Estimates, from a fitted model

For each compound: ML-estimated Debye temperature [K]; ML-estimated thermal conductivity [W/m·K]
Cd₀.₉₅Au₀.₀₅ = 178 66
Ta₀.₉As₀.₁ = 258 9.2
HoPdTe (space group F-43m) = 195 7.7
Ba₃P₄Ir₄ = 247 6.4
DyTa₃Nb₂O₁₄ = 406 1.60
NbTaMnVHf = 279 12.1
HfCo0.96Ru0.04Sb = 339 9.7
LiZrO2 = 569 32.1
Yb₅Ga₂Sb₅.₉₆Al₀.₀₄ = 195 1.38
BeAs₂ = 417 22.0
CsPb2Cl9 = 125 0.496
SPdGa = 289 4.45
RhAsSi = 408 10.6
NdAgAs = 253 1.45
CeMg₄Si₃ = 432 2.61
RbMn₂S₂ = 237 1.92